# A fitted model's guesses for known or invented materials

We ran ML-hybrid DFT (HSE06) on LiCr4Ga(CO)20(C2HNF2)3(CN)F2 (space group P1) and found that its estimated electronic band gap is 1.97 eV. When dysprosium vanadate (space group P4/nbm) is calculated with ML-hybrid DFT (HSE06) (remark: 4f levels left out), the estimated electronic band gap is 3.88 eV. When Dy2O9Si14SnY4 (space group C2/c) is calculated with ML-DD-r2SCANH with spin-orbit coupling (remark: 4f levels left out), the estimated electronic band gap is 1.30 eV. When BaCaMgSe3 (space group Cmcm) is calculated with ML-hybrid DFT (HSE06), the estimated electronic band gap is 2.90 eV. When AlAsNbO (space group P4/nmm) is calculated with ML-hybrid DFT (HSE06), the estimated electronic band gap is 0.00 eV. We ran ML-hybrid DFT (HSE06) on Ca2AuFeN2 (space group Pmmm) and found that its estimated electronic band gap is 0.00 eV. When Co3S16Se26Ta6 (space group P3) is calculated with ML-HSE06+D3, the estimated electronic band gap is 0.40 eV. When C2I4MgO6Ti2 (space group P2_1/c) is calculated with ML-hybrid DFT (HSE06), the estimated electronic band gap is 1.88 eV. When Sr2ZnO3 (space group C2/c) is calculated with ML-evGW0, the estimated electronic band gap is 5.17 eV. We ran ML-hybrid DFT (HSE06) on F3Ge3O4P (space group P1) and found that its estimated electronic band gap is 5.40 eV. When LaSc3S6 (space group R3) is calculated with ML-hybrid DFT (HSE06), the estimated electronic band gap is 2.76 eV. We ran ML-hybrid DFT (HSE06) on AgBr13LiMn4Rb3 (space group P6_3/m) and found that its estimated electronic band gap is 3.92 eV.